# Properties predicted by machine learning for materials that may not exist (not first-principles results)

At the ML-HSE06 level, S-Si-Ga glass (32 at.% Si and 20 at.% Ga, balance S) (remark: a learned potential made the glass) shows a predicted band gap excluding tail states of 2.5 eV.